Estimated by a model fitted to DFT

Compound, Case, Theory, Eb for Ni_{Hf}⁻³ + Y_{Hf}⁻¹ ⇌ (Ni_{Hf}–Y_{Hf})⁻⁴ (energy released on pairing) [eV]
ferroelectric orthorhombic hafnium dioxide, Ni_{Hf}–Y_{Hf} center, ML-HSE06, -0.28